Estimates for ideal, clean interfaces

Calculations on Fm-3m LaH2(111) on I4/mcm Zr2Ni(110) with ML-predicted r2SCAN+rVV10 yield a W_sep of 2 J/m2.

Calculations on Fm-3m Au(111) on Fm-3m Cu(110) with ML-predicted r2SCAN+rVV10 yield a W_sep of 2.9 J/m2.